Surrogate-model predictions

When the N_Ge-P_Ge pair in germanium is calculated with surrogate HSE06, the binding energy (positive if they attract) (N_Ge(-1) + P_Ge(+1) → N_Ge–P_Ge(0)) is 1.1 eV.

We ran estimated HSE06 on Fe on In's site next to Lu on In's site in bixbyite In2O3 and found that its binding energy (positive if they attract) (Fe_In(-1) + Lu_In(0) → Fe_In–Lu_In(-1)) is 0.01 eV.

When a single Mg atom replacing Hf with the Br_O substitutional defect as its nearest neighbour in monoclinic HfO2 is calculated with surrogate HSE06, the energy lowering upon pairing, Br_O(+1) + Mg_Hf(-2) → Br_O–Mg_Hf(-1) is 1.64 eV.

When the first-neighbour pair formed by substitutional Ca on the Zn site and C occupying one O site in wurtzite ZnO is calculated with surrogate HSE06, the binding energy with pair and constituents neutral is -0.28 eV.

When a nearest-neighbor pair of S replacing a C atom and As replacing a Si atom in 4H-SiC is calculated with estimated HSE06, the binding energy at E_F = the conduction band's bottom is 1.05 eV.

When a nearest-neighbor pair of an extra, interstitial N atom and Cu in place of one B atom in zinc-blende BAs is calculated with ML-predicted HSE06, the binding energy of the complex formed via Cu_B(-1) + N_i(-1) → Cu_B–N_i(-2) is 0.12 eV.

We ran estimated HSE06 on a complex of a La_Ga substitution and a Be atom at an interstitial site in wurtzite GaN and found that its binding energy (positive if they attract) (between neutral defects) is 0.44 eV.

When As on In's site next to O on P's site in zinc-blende InP (space group F-43m) is calculated with surrogate HSE06, the binding energy (positive if they attract) (As_In(0) + O_P(+1) → As_In–O_P(+1)) is 1.23 eV.